Machine-learning estimates for possibly hypothetical materials:

crystal	symmetry	method	result
(110)-oriented NbCu5Pt2O12 surface	No. 201	ML-DFT (r2SCAN)	surface formation energy 1.33 J m-2
Ca3TbS4	No. 139	ML-r²SCAN+rVV10	Drude plasma energy ħΩ_p 3.76 eV